Estimates, from a fitted model

# ML-estimated highest phonon frequency [meV]; ML-estimated microhardness [HV]; ML-estimated average atomic volume [Å^3]
LaSeBr = 25.3 166 29.6
KSc(GeO3)2 = 113 655 13.82
Cd2Mg5Se4S3 = 42.7 165 24.9
Ca2ZnO4 = 85.1 580 12.67
Ca2GaIN2 [R-3m, no. 166] = 89.2 454 19.91
LiNiCl3 = 49.0 130 19.56
Mn0.8Fe1.2SiS4 = 68.6 299 19.31
Cu3MoO6 = 112 515 12.53